A (111)-oriented surface of LaBi3O6 (space group Ia-3) (from the bulk band edges) was studied in ML-r²SCAN+rVV10, where its ionization energy equals 5.1 eV. Te3GaAl2 (space group P4/mmm) was studied in ML-r²SCAN, where its bulk modulus equals 46 GPa. Within ML-r²SCAN, a (10-11)-oriented surface of ordered Sr0.5Ca2.5In2O6 (space group R32) (from the bulk band edges) is found to have an ionization energy of 5.1 eV. A (11-22)-oriented surface of ReOs3 (space group P63/mmc) was studied in ML-r²SCAN, where its work function equals 5.0 eV.